Approximate values from a learned model for known or invented materials

Within ML-r2SCAN+rVV10, an Ir (110)/In6WO12 (11-20) stack (remark: this method failed a lab check) is found to have a work of separation of 1.99 J/m².
Within ML-r2SCAN+rVV10, Cmcm LaRh(010) on Cmcm BaPdS2(110) (remark: this method failed a lab check) is found to have a work of separation of 1.57 J/m².